Machine-learning estimates, not calculations

{"compound": "zincblende gallium arsenide", "system": "P_As-Be_i associate", "method": "estimated hybrid DFT (HSE06)", "complex binding energy (positive = bound) for P_As[0] + Be_i[0] → (P_As-Be_i)[0] [eV]": 0.27}
{"compound": "monoclinic zirconia", "space_group": "P21/c, #14", "system": "B_Zr-In_Zr associate", "method": "ML-estimated hybrid DFT (HSE06)", "complex binding energy (positive = bound) for B_Zr[−1] + In_Zr[−1] → (B_Zr-In_Zr)[−2] [eV]": 0.12}
{"compound": "diamond cubic silicon", "space_group": "Fd-3m, #227", "system": "Cr_i-F_i associate", "method": "ML-estimated hybrid DFT (HSE06)", "complex binding energy (positive = bound) for Fermi level at the valence band maximum [eV]": -0.07}
{"compound": "wurtzite ZnO", "space_group": "P63mc", "system": "Se on O's site next to Ti on Zn's site", "method": "surrogate hybrid DFT (HSE06)", "complex binding energy (positive = bound) for Fermi level in the middle of the gap [eV]": -0.02}
{"compound": "rhombohedral lanthanum aluminate", "system": "N_O-Y_Al associate", "method": "surrogate hybrid DFT (HSE06)", "complex binding energy (positive = bound) for N_O[+3] + Y_Al[0] → (N_O-Y_Al)[+3] [eV]": 0.34}
{"compound": "beta-gallium oxide", "system": "Mg_Ga-Mo_Ga associate", "method": "ML-hybrid DFT (HSE06)", "complex binding energy (positive = bound) for neutral defects [eV]": 2.84}
{"compound": "ordered Hf0.5Zr0.5O2", "space_group": "Pc, #7", "system": "C_Hf-F_O associate, ordered alloy", "method": "ML-hybrid DFT (HSE06)", "complex binding energy (positive = bound) for C_Hf[−2] + F_O[+1] → (C_Hf-F_O)[−1] [eV]": 1.03}
{"compound": "4H-silicon carbide", "system": "Al_C-Sn_C associate", "method": "ML-predicted hybrid DFT (HSE06)", "complex binding energy (positive = bound) for Al_C[+1] + Sn_C[0] → (Al_C-Sn_C)[+1] [eV]": 1.15}
{"compound": "rutile tin dioxide", "space_group": "P42/mnm, #136", "system": "Cu_Sn-Be_i associate", "method": "ML-estimated hybrid DFT (HSE06)", "complex binding energy (positive = bound) for Cu_Sn[−2] + Be_i[+2] → (Cu_Sn-Be_i)[0] [eV]": 2.95}
{"compound": "wurtzite gallium nitride", "system": "Be_i-Li_i associate", "method": "surrogate hybrid DFT (HSE06)", "complex binding energy (positive = bound) for Fermi level at the conduction band minimum [eV]": -0.13}
{"compound": "2H-tungsten diselenide", "system": "Sn_W-H_i associate", "method": "ML-hybrid DFT (HSE06)", "complex binding energy (positive = bound) for Sn_W[−2] + H_i[+1] → (Sn_W-H_i)[−1] [eV]": 1.12}
{"compound": "ferroelectric orthorhombic hafnium oxide", "system": "Fe_Hf-Lu_Hf associate", "method": "ML-estimated hybrid DFT (HSE06)", "complex binding energy (positive = bound) for Fermi level in the middle of the gap [eV]": -0.09}
{"compound": "bixbyite indium oxide", "space_group": "Ia-3, #206", "system": "C_O-V_In associate", "method": "estimated hybrid DFT (HSE06)", "complex binding energy (positive = bound) for C_O[+5] + V_In[0] → (C_O-V_In)[+5] [eV]": 5.61}
{"compound": "cuprite cuprous oxide", "system": "As_O-F_O associate", "method": "estimated hybrid DFT (HSE06)", "complex binding energy (positive = bound) for As_O[−1] + F_O[0] → (As_O-F_O)[−1] [eV]": 0.27}
{"compound": "A-lanthanum oxide", "system": "N_O-P_O associate", "method": "ML-predicted hybrid DFT (HSE06)", "complex binding energy (positive = bound) for N_O[−1] + P_O[+3] → (N_O-P_O)[+2] [eV]": 2.21}
{"compound": "h-BN", "space_group": "P63/mmc", "system": "Mo on B's site next to W on B's site", "method": "surrogate hybrid DFT (HSE06)", "complex binding energy (positive = bound) for Mo_B[0] + W_B[0] → (Mo_B-W_B)[0] [eV]": 1.61}